Machine-learning estimates, not calculations

formula & method & remark & work of separation [J/m²] \\
\hline
Zr(10$\bar{1}$1) on top of cubic CdS(110) & ML-predicted r²SCAN+rVV10 & this method failed a lab check: work of separation & 2.63 \\
Y$_{2}$BiO$_{2}$(101) on top of PdHg(101) & ML-predicted r²SCAN+rVV10 & - & 1.1 \\
Sc$_{2}$Si$_{2}$O$_{7}$(010) on top of ZnF$_{2}$(110) & ML-predicted r²SCAN+rVV10 & - & 0.96 \\
Pm-3m TbZn(111) on Pa-3 PdAs2(111) & ML-predicted r²SCAN+rVV10 & - & 3.54 \\
SrPd$_{2}$(110) on top of ilmenite-type CaSnO$_{3}$(10$\bar{1}$4) & ML-predicted r²SCAN+rVV10 & this method failed a lab check: work of separation & 1.63 \\
Sn(100) on top of K$_{2}$MgH$_{4}$(001) & ML-predicted r²SCAN+rVV10 & this method failed a lab check: work of separation & 0.37 \\
Co$_{2}$B(110) on top of BaNb$_{7}$O$_{9}$(001) & ML-predicted r²SCAN+rVV10 & - & 1.91 \\
MgPd(110) on top of NiS(11$\bar{2}$0) & ML-predicted r²SCAN+rVV10 & - & 1.84 \\
VRh$_{3}$(100) on top of Nb$_{3}$Pt(100) & ML-predicted r²SCAN+rVV10 & - & 5.46 \\
interface between La(001) and HfO$_{2}$(101) (tetragonal zirconia structure) & ML-predicted r²SCAN+rVV10 & this method failed a lab check: a work of adhesion's change between two substrates & 1.4 \\
interface between Na(110) and VSi$_{2}$(11$\bar{2}$1) (C40 structure) & ML-predicted r²SCAN+rVV10 & this method has passed no lab check, and failed one on pairs that react & 1.07 \\
AlInN$_{2}$(110) [wurtzite (10-10)] on top of BP(111)B & ML-predicted r²SCAN+rVV10 & - & 3.01 \\
TbMg(100) on top of TmIn$_{3}$(110) & ML-predicted r²SCAN+rVV10 & - & 2.33 \\
Au(100) on top of LaSb(100) & ML-predicted r²SCAN+rVV10 & - & 1.81 \\
Pm-3m Ba3SnO(110) on Fm-3m LaN(100) & ML-predicted r²SCAN+rVV10 & this method failed a lab check: work of separation & 0.49 \\
Ta$_{2}$C(0001) on top of Ni$_{3}$Se$_{2}$(10$\bar{1}$1) & ML-predicted r²SCAN+rVV10 & - & 3.28 \\
Sn(100) on top of ThCl$_{4}$(101) & ML-predicted r²SCAN+rVV10 & this method failed a lab check: work of separation & 0.22 \\
Mg(10$\bar{1}$1) on top of Ag$_{2}$GeS$_{3}$(010) & ML-predicted r²SCAN+rVV10 & this method failed a lab check: work of separation & 1.65 \\
Nb(100) on top of HfH$_{2}$(112) & ML-predicted r²SCAN+rVV10 & - & 3.57 \\
Pm(0001) on top of hexagonal MoTe$_{2}$(0001) & ML-predicted r²SCAN+rVV10 & this method failed a lab check: work of separation & 1.86 \\
interface between Re(0001) and BaO(110) (rock salt structure) & ML-predicted r²SCAN+rVV10 & this method failed a lab check: a work of adhesion's change between two substrates & 1.36 \\
Pm-3n V3Sb(110) on Pm-3m Ti3AlN(110) & ML-predicted r²SCAN+rVV10 & - & 5.38 \\
AlB2-type YSi$_{2}$(10$\bar{1}$0) on top of La$_{3}$TaO$_{7}$(001) & ML-predicted r²SCAN+rVV10 & this method failed a lab check: work of separation & 1.06 \\
NiSi(111) on top of KN$_{3}$(001) & ML-predicted r²SCAN+rVV10 & this method failed a lab check: work of separation & 0.68 \\
interface between Os(0001) and YB$_{2}$(10$\bar{1}$1) (aluminium diboride structure) & ML-predicted r²SCAN+rVV10 & this method has passed no lab check, and failed one on pairs that react & 4.08 \\
HfIr$_{3}$(100) on top of Al$_{5}$C$_{3}$N(0001) & ML-predicted r²SCAN+rVV10 & this method failed a lab check: work of separation & 3.32 \\
NbO(110) on top of BaS(100) & ML-predicted r²SCAN+rVV10 & this method failed a lab check: work of separation & 0.74 \\
SrAs(10$\bar{1}$0) on top of BaPdS$_{2}$(110) & ML-predicted r²SCAN+rVV10 & - & 0.82 \\
W$_{2}$C(101) on top of MgCl$_{2}$(0001) & ML-predicted r²SCAN+rVV10 & this method failed a lab check: work of separation & 0.44 \\
GdSb(100) on top of SiO$_{2}$(001) (I$\bar{4}$2d) & ML-predicted r²SCAN+rVV10 & this method failed a lab check: work of separation & 1.72 \\
TiAlN$_{2}$(110) [rock salt (100)] on top of Te(10$\bar{1}$0) & ML-predicted r²SCAN+rVV10 & this method failed a lab check: work of separation & 0.81 \\
P6/mmm YSi2(10-10) on Cmcm TiSi2(010) & ML-predicted r²SCAN+rVV10 & - & 2.59 \\